Surrogate-model predictions

ML-predicted r2SCAN+rVV10 gives a Pt2Ge3 (100)/rhombohedral GeTe (11-20) junction (remark: this method failed a lab check: work of separation) a work of separation of 1.51 J/m².
ML-predicted r2SCAN+rVV10 gives P63/mmc CuS(0001) on I41md NbAs(101) a work of separation of 2.56 J/m².
ML-predicted r2SCAN+rVV10 predicts that a ZrIr3 (110)/PtCoO2 (01-12) junction has a work of separation of 3.03 J/m².
ML-predicted r2SCAN+rVV10 gives a NbSi2 (10-10)/CaF2 (111) junction (remark: this method failed a lab check: work of separation) a work of separation of 0.84 J/m².